Machine-learning estimates, not calculations

[ML-predicted r²SCAN+rVV10] film of BaO(100) [Fm-3m] on FeSi(100) [P213]: ideal work of separation = 1.04 J/m^2
[ML-predicted r²SCAN+rVV10] film of Ti(0001) [P63/mmc] on VNi3(112) [I4/mmm]: ideal work of separation = 5.18 J/m^2
[ML-predicted r²SCAN+rVV10] Pm-3m MgPd(111) on Pm-3m Sc3InN(100): ideal work of separation = 2.83 J/m^2
[ML-predicted r²SCAN+rVV10] Pm-3m PrHg(110) on C2/m Lu2Si2O7(110) (remark: this method failed a lab check: work of separation): ideal work of separation = 1.02 J/m^2
[ML-predicted r²SCAN+rVV10] film of CdS(110) [F-43m] on Mg2Sn(111) [Fm-3m]: ideal work of separation = 0.84 J/m^2
[ML-predicted r²SCAN+rVV10] film of LaPd3(110) [Pm-3m] on CuAl2(110) [I4/mcm]: ideal work of separation = 3.62 J/m^2
[ML-predicted r²SCAN+rVV10] P63/mmc Pm(0001) on Pm-3m CoAl(110): ideal work of separation = 3.2 J/m^2
[ML-predicted r²SCAN+rVV10] film of ThTe(110) [Pm-3m] on VIr3(100) [Pm-3m]: ideal work of separation = 3.7 J/m^2
[ML-predicted r²SCAN+rVV10] film of ZnV2O6(001) [C2/m] on Sr3V2O8(0001) [R-3m]: ideal work of separation = 0.76 J/m^2
[ML-predicted r²SCAN+rVV10] P6/mmm ZrB2(10-11) on Pm-3n V3Sn(100): ideal work of separation = 3.88 J/m^2
[ML-predicted r²SCAN+rVV10] film of HoTl(110) [Pm-3m] on HfS2(0001) [P-3m1] (remark: this method failed a lab check: work of separation): ideal work of separation = 1.25 J/m^2
[ML-predicted r²SCAN+rVV10] F-43m BeSe(110) on Fm-3m Li2Te(110): ideal work of separation = 0.32 J/m^2
[ML-predicted r²SCAN+rVV10] Fm-3m Pt(111) on P-421c Pd4Se(110): ideal work of separation = 3.53 J/m^2
[ML-predicted r²SCAN+rVV10] film of ZnCO3(10-14) [R-3c] on TeO3(10-11) [R-3c]: ideal work of separation = 0.69 J/m^2
[ML-predicted r²SCAN+rVV10] film of Rh2P(111) [Fm-3m] on NaCl(110) [Fm-3m] (remark: this method failed a lab check: work of separation): ideal work of separation = 0.56 J/m^2
[ML-predicted r²SCAN+rVV10] film of Co2FeSi(100) [Fm-3m] on Sb2Se3(100) [Pnma] (remark: this method failed a lab check: work of separation): ideal work of separation = 1.67 J/m^2
[ML-predicted r²SCAN+rVV10] film of Co2MnSi(111) [Fm-3m] on Ca4Bi2O(001) [I4/mmm] (remark: this method failed a lab check: work of separation): ideal work of separation = 1.63 J/m^2
[ML-predicted r²SCAN+rVV10] film of Au(110) [Fm-3m] on PtGe2(010) [Pnnm]: ideal work of separation = 2.08 J/m^2
[ML-predicted r²SCAN+rVV10] P4/mmm CoPt(100) on I-42d CuInTe2(110) (remark: this method failed a lab check: work of separation): ideal work of separation = 2.05 J/m^2
[ML-predicted r²SCAN+rVV10] film of Pt(100) [Fm-3m] on La2O2S(01-11) [P-3m1] (remark: this method failed a lab check: work of separation): ideal work of separation = 1.62 J/m^2
[ML-predicted r²SCAN+rVV10] film of CaGe2O5(100) [P-1] on Tm2O2S(0001) [P-3m1]: ideal work of separation = 1.03 J/m^2
[ML-predicted r²SCAN+rVV10] film of YCo5(10-10) [P6/mmm] on MoO2(001) [P42/mnm]: ideal work of separation = 2.67 J/m^2
[ML-predicted r²SCAN+rVV10] C2 BaTi2O5(10-1) on Fm-3m AgBr(110): ideal work of separation = 0.8 J/m^2
[ML-predicted r²SCAN+rVV10] film of Rb2HgO2(101) [I4/mmm] on CsAu(110) [Pm-3m]: ideal work of separation = 0.41 J/m^2